Surrogate-model predictions

ML-predicted HSE06 hybrid DFT predicts that Hf-site Mn next to Hf-site Mg in ferroelectric orthorhombic HfO2 (remark: shallow levels aren't counted) has a (4-/5-) CTL above the VBM of 5.21 eV.

ML-estimated HSE06 hybrid DFT gives Mg on Si's site next to Sn on C's site in 4H-SiC in P63mc (remark: shallow levels aren't counted) a (2+/+) CTL above the VBM of 0.38 eV.